Surrogate-model predictions

{"compound": "rhombohedral Ba₃P₂O₈ (0001)/orthorhombic NdBO₃ (100) junction", "method": "ML-predicted r2SCAN+rVV10", "work of separation [J/m²]": 0.7}
{"compound": "tetragonal CuInSe₂ (110)/tetragonal Zn₃P₂ (100) junction", "method": "ML-predicted r2SCAN+rVV10", "work of separation [J/m²]": 1.2}
{"compound": "cubic CoSi₂ (110)/hexagonal CuScO₂ (112̄0) junction", "method": "ML-predicted r2SCAN+rVV10", "remark": "this method failed a lab check: work of separation", "work of separation [J/m²]": 1.4}
{"compound": "monoclinic TaTe₂ (201̄)/hexagonal ZrB₂ (0001) junction", "method": "ML-predicted r2SCAN+rVV10", "work of separation [J/m²]": 2.1}
{"compound": "cubic CsBr (110)/rhombohedral RbLuO₂ (101̄4) junction", "method": "ML-predicted r2SCAN+rVV10", "work of separation [J/m²]": 0.4}
{"compound": "cubic ZrMo₂ (100)/tetragonal Zr₂Si (101) junction", "method": "ML-predicted r2SCAN+rVV10", "work of separation [J/m²]": 4.3}
{"compound": "tetragonal IrO₂ (100)/cubic Rh (110) junction", "method": "ML-predicted r2SCAN+rVV10", "work of separation [J/m²]": 3}
{"compound": "hexagonal NbN (101̄0)/trigonal HfTe₂ (0001) junction", "method": "ML-predicted r2SCAN+rVV10", "work of separation [J/m²]": 0.4}
{"compound": "monoclinic ZnWO₄ (010)/tetragonal BiOF (001) junction", "method": "ML-predicted r2SCAN+rVV10", "work of separation [J/m²]": 0.5}
{"compound": "cubic ScAs (100)/tetragonal ThOS (001) junction", "method": "ML-predicted r2SCAN+rVV10", "remark": "this method failed a lab check: work of separation", "work of separation [J/m²]": 1.4}
{"compound": "cubic BeS (110)/tetragonal Ga₂AsP (100) [zincblende (110)] junction", "method": "ML-predicted r2SCAN+rVV10", "work of separation [J/m²]": 0.2}
{"compound": "tetragonal WB (001)/orthorhombic ZrSi₂ (001) junction", "method": "ML-predicted r2SCAN+rVV10", "work of separation [J/m²]": 3.2}
{"compound": "P42/mnm MoO2(101) on Pnma NaMgF3(001)", "method": "ML-predicted r2SCAN+rVV10", "remark": "this method failed a lab check: work of separation", "work of separation [J/m²]": 1.2}
{"compound": "hexagonal TaB₂ (101̄1)/hexagonal PbI₂ (0001) junction", "method": "ML-predicted r2SCAN+rVV10", "remark": "this method failed a lab check: work of separation", "work of separation [J/m²]": 0.3}
{"compound": "tetragonal Pt₃Ge (101)/tetragonal FePt (101) junction", "method": "ML-predicted r2SCAN+rVV10", "work of separation [J/m²]": 3.3}
{"compound": "Pm-3m BaMoO3(100) on I4/mmm Ba4As2O(001)", "method": "ML-predicted r2SCAN+rVV10", "remark": "this method failed a lab check: work of separation", "work of separation [J/m²]": 1.5}
{"compound": "cubic VTc (110)/orthorhombic ZnAs (100) junction", "method": "ML-predicted r2SCAN+rVV10", "remark": "this method failed a lab check: work of separation", "work of separation [J/m²]": 2.7}
{"compound": "rhombohedral TiNb₃O₆ (101̄1)/cubic MgSe (100) junction", "method": "ML-predicted r2SCAN+rVV10", "work of separation [J/m²]": 1}
{"compound": "cubic CoGa (111)/hexagonal ScTe (101̄0) junction", "method": "ML-predicted r2SCAN+rVV10", "work of separation [J/m²]": 1.9}
{"compound": "cubic Co₂MnSi (110)/orthorhombic CaSnO₃ (100) junction", "method": "ML-predicted r2SCAN+rVV10", "remark": "this method failed a lab check: work of separation", "work of separation [J/m²]": 1.9}
{"compound": "cubic Pt (111)/orthorhombic YAlO₃ (110) junction", "method": "ML-predicted r2SCAN+rVV10", "remark": "this method failed a lab check: work of separation", "work of separation [J/m²]": 1.3}
{"compound": "Pm-3m Ti3AlN(100) on F-43m CdS(100)", "method": "ML-predicted r2SCAN+rVV10", "remark": "this method failed a lab check: work of separation", "work of separation [J/m²]": 2.4}
{"compound": "Pbca PdSe2(001) on P4/nmm BaZrN2(001)", "method": "ML-predicted r2SCAN+rVV10", "work of separation [J/m²]": 0.9}
{"compound": "cubic PrHg (110)/cubic ThNiSn (110) junction", "method": "ML-predicted r2SCAN+rVV10", "remark": "this method failed a lab check: work of separation", "work of separation [J/m²]": 2}